Estimated by a model fitted to DFT

* cubic Au(100)/cubic ScNi2(110): ML-r²SCAN+rVV10 W_sep 3.44 J m⁻²
* tetragonal Cu2ZnGeS4(001)/hexagonal GaN(10-10): ML-r²SCAN+rVV10 W_sep 0.89 J m⁻²
* P6/mmm TaB2(0001) on Pnma ZrGe(010): ML-r²SCAN+rVV10 W_sep 3.89 J m⁻²
* tetragonal WSi2(110)/tetragonal SrMoO4(001): ML-r²SCAN+rVV10 (remark: this method failed a lab check: work of separation) W_sep 1.04 J m⁻²